Predictions of a model fitted to DFT for materials that may not exist

We ran ML-HSE06 on Th₂Pa₃Ag₃Sb₅Te₂Rh₁₂ (P4̄m2, tetragonal) and found that its estimated band gap is 0.00 eV.
When the (100) surface of Mo₂GaTl₃ZrO₁₁ (Pmmn, orthorhombic) is calculated with ML-r2SCAN, the VBM depth below vacuum is 6.34 eV.
We ran ML-r2SCAN+rVV10 with HSE06 band edges on a film of Pt(111) on rutile-structured SnO₂(101) and found that its n-SBH is 0.47 eV.
When the interface of Ga₀.₇₅Al₀.₂₅As with InAs, (001) orientation, at the in-plane lattice constant of Al₀.₃₇₅Ga₀.₆₂₅P is calculated with ML-HSE06 + SOC (remark: this method failed a lab check), the VBO (Al₀.₂₅Ga₀.₇₅As − InAs) is -0.50 eV.
We ran an ML model of the study of adsorption in HSE06+D4 (starting from r2SCAN's structures) on the (001) surface of AgPtSr₅ (P2₁/m, monoclinic) and found that its ΔE_H* (HSE06+D4) is -0.74 eV.
We ran ML-r2SCAN+rVV10 on a-AlSiHfOx (Al:Si:Hf = 49:46:5) (remark: a learned potential made the glass) and found that its E is 97 GPa.
We ran ML-r2SCAN+rVV10 on 2L-AgAlP₂Se₆ (remark: this method failed a lab check) and found that its interfacial work of separation is 0.257 J m-2.
We ran ML-r2SCAN on VRh/AlGaAs₂(001) and found that its interfacial energy γ is 0.50 J m-2.